| Crystal | Space group | System | Theory | Remark | Result |
|---|---|---|---|---|---|
| amorphous Ga55Sn45 oxide | - | - | ML-r2SCAN meta-GGA | a learned potential made the glass | zero-frequency dielectric constant 13.2 |
| CaRuO3 | I4/mcm | (101) surface | ML-r2SCAN meta-GGA | - | surface energy γ 1.51 J/m2 |
| tetragonal BaIr2Sn2 intermetallic | P4/nmm | - | ML-r2SCAN meta-GGA | - | modulus of rigidity (G) 34.6 GPa |
| β-Ga2O3/β-Al1.25Ga0.75O3 on β-Al0.75Ga1.25O3(−201) | - | - | an ML model of a dielectric-dependent hybrid+SOC | this method failed a lab check | E_c(β-Al1.25Ga0.75O3) - E_c(β-Ga2O3) 1.07 eV |